# Predictions of a model fitted to DFT for materials that may not exist (not simulated directly)

ML-r2SCAN predicts that amorphous Ir80B20 oxide (remark: a learned potential made the glass) has a zero-frequency dielectric constant of 12.5.

ML-r2SCAN gives LaYLiOx glass (La:Y:Li = 39:32:29) (remark: a learned potential made the glass) a zero-frequency dielectric constant of 20.3.

ML-r2SCAN gives amorphous Si61Mg29Ti10 oxide (remark: a learned potential made the glass) a zero-frequency dielectric constant of 6.59.

ML-r2SCAN predicts that amorphous Ni59Ta41 oxide (remark: a learned potential made the glass) has a zero-frequency dielectric constant of 15.8.

ML-r2SCAN predicts that ZnInWOx glass (Zn:In:W = 70:16:14) (remark: a learned potential made the glass) has a zero-frequency dielectric constant of 15.1.

ML-r2SCAN predicts that amorphous Bi60Ge40 oxide (remark: a learned potential made the glass) has a zero-frequency dielectric constant of 19.2.

ML-r2SCAN predicts that amorphous Hf53Zr31Ta16 oxide (remark: a learned potential made the glass) has a zero-frequency dielectric constant of 20.7.

ML-r2SCAN predicts that Si-Al-O-N glass (cation ratio Si:Al = 82:18, N/(N+O) = 0.06) (remark: a learned potential made the glass) has a zero-frequency dielectric constant of 4.48.

ML-r2SCAN gives TaGaLaOx glass (Ta:Ga:La = 84:11:5) (remark: a learned potential made the glass) a zero-frequency dielectric constant of 17.6.

ML-r2SCAN gives amorphous Sc58Ga42 oxynitride with 25% N (remark: a learned potential made the glass) a zero-frequency dielectric constant of 18.2.

ML-r2SCAN predicts that Ba-Al-Hf-O-N glass (cation ratio Ba:Al:Hf = 84:11:5, N/(N+O) = 0.05) (remark: a learned potential made the glass) has a zero-frequency dielectric constant of 17.6.

ML-r2SCAN predicts that In–Ge–Sb glass (33 at.% In, 14 at.% Ge and 53 at.% Sb) (remark: a learned potential made the glass) has a zero-frequency dielectric constant of 31.7.

ML-r2SCAN gives amorphous Al61Si26Na13 oxide (remark: a learned potential made the glass) a zero-frequency dielectric constant of 6.85.

ML-r2SCAN predicts that amorphous Si92W8 at 2.266 g/cm³ (remark: a learned potential made the glass) has a zero-frequency dielectric constant of 17.3.

ML-r2SCAN gives W–B–H glass (29 at.% W, 31 at.% B and 40 at.% H, mass density 2.492 g cm⁻³) (remark: a learned potential made the glass) a zero-frequency dielectric constant of 14.9.

ML-r2SCAN predicts that amorphous Y49Ba20Lu19B12 oxide (remark: a learned potential made the glass) has a zero-frequency dielectric constant of 15.6.

ML-r2SCAN gives amorphous Sn47Mg27Al26 oxide (remark: a learned potential made the glass) a zero-frequency dielectric constant of 12.3.

ML-r2SCAN gives amorphous B52Ti39As9 oxide (remark: a learned potential made the glass) a zero-frequency dielectric constant of 10.1.

ML-r2SCAN predicts that amorphous Zr56Al25Hf19 oxynitride with 11% N (remark: a learned potential made the glass) has a zero-frequency dielectric constant of 20.5.

ML-r2SCAN gives amorphous Cu42Ti37Al21 oxide (remark: a learned potential made the glass) a zero-frequency dielectric constant of 18.1.

ML-r2SCAN predicts that TiZrWOx glass (Ti:Zr:W = 64:30:6) (remark: a learned potential made the glass) has a zero-frequency dielectric constant of 27.2.

ML-r2SCAN predicts that amorphous Al62B20Si18 oxynitride with 5% N (remark: a learned potential made the glass) has a zero-frequency dielectric constant of 6.70.

ML-r2SCAN predicts that amorphous Te67La25Ti8 oxide (remark: a learned potential made the glass) has a zero-frequency dielectric constant of 19.2.

ML-r2SCAN predicts that amorphous Fe80Si20 oxide (remark: a learned potential made the glass) has a zero-frequency dielectric constant of 11.6.

ML-r2SCAN predicts that Ge–As–Se glass (31 at.% Ge, 15 at.% As and 54 at.% Se) (remark: a learned potential made the glass) has a zero-frequency dielectric constant of 11.9.

ML-r2SCAN gives Sn-Zn-O glass (cation ratio Sn:Zn = 87:13) (remark: a learned potential made the glass) a zero-frequency dielectric constant of 14.7.

ML-r2SCAN gives La-Al-O-N glass (cation ratio La:Al = 88:12, N/(N+O) = 0.28) (remark: a learned potential made the glass) a zero-frequency dielectric constant of 27.2.

ML-r2SCAN predicts that Sb–P–Se glass (9 at.% Sb, 4 at.% P and 87 at.% Se) (remark: a learned potential made the glass) has a zero-frequency dielectric constant of 11.5.

ML-r2SCAN gives GaTiOx glass (Ga:Ti = 94:6) (remark: a learned potential made the glass) a zero-frequency dielectric constant of 11.7.

ML-r2SCAN gives TeSrOx glass (Te:Sr = 61:39) (remark: a learned potential made the glass) a zero-frequency dielectric constant of 14.2.

ML-r2SCAN gives SiGaOx glass (Si:Ga = 78:22) (remark: a learned potential made the glass) a zero-frequency dielectric constant of 4.70.

ML-r2SCAN gives amorphous Ta53Zn25Si22 oxide (remark: a learned potential made the glass) a zero-frequency dielectric constant of 13.1.